Estimated by a model fitted to DFT

{"compound": "wurtzite GaN", "space_group": "No. 186", "system": "complex of the carbon interstitial and an indium atom occupying a gallium lattice site (Cᵢ–In_Ga)", "method": "ML-estimated HSE06 hybrid DFT", "E_b (positive means attraction) for E_F at midgap [eV]": 0.02}
{"compound": "monoclinic HfO₂", "system": "complex of the chromium interstitial and a tungsten atom occupying a hafnium lattice site (Crᵢ–W_Hf)", "method": "ML-predicted HSE06 hybrid DFT", "E_b (positive means attraction) for neutral pair from neutral constituents [eV]": 0.62}